Estimates, from a fitted model

Columns: ML-estimated Debye temperature θ_D [kelvins]; ML-estimated atomic volume [Å³]; ML-estimated shear modulus [GPa]; ML-estimated melting point [K]
Ba3Cr6SiTe12S2: 195 27.9 20.8 1300
GdNi13: 409 12.13 78 1700
TlI3: 92.1 41.3 5.8 490
Sr(FeSn)2: 235 22.3 28.7 1300
KFe2Sb2: 190 24.1 16.1 1200
Pd0.94Au0.06: 269 14.96 47.8 1700
Mg0.7Al0.1425Sc0.0075Li0.15B2 (P6/mmm, No. 191): 1000 9.52 115 1900
CoIrVSi: 341 12.56 83 1800
HfMn2Bi4: 152 25.7 21.2 1000
LaGaIr (P213): 189 21.3 25.4 1600
Na4ZnP2: 295 25.6 13.3 1100
Ce2Si4Cr3: 392 16.92 70 1700
YRh3Sn2: 327 17.98 65 1800
SrMgPd: 222 25.0 19.5 1000
BiGeNiSe: 194 21.0 24.4 890
Mo5In0.3Si0.7B2: 471 12.79 135 2300
CeFe2Zn20: 317 15.24 47.9 1000
LaSr0.3Ba0.7NiO4: 362 13.74 59 1800
WPt8 (I4/mmm): 253 14.98 84 1900
P0.7Si0.3: 504 16.31 55 1200
As1.98P0.02Rh3.5O2: 301 13.18 58 1400
Ba2Zn3P2O2: 304 18.66 44.7 1600
LaSPd: 246 21.6 34.0 1700
ZrVPt: 297 16.88 67 1900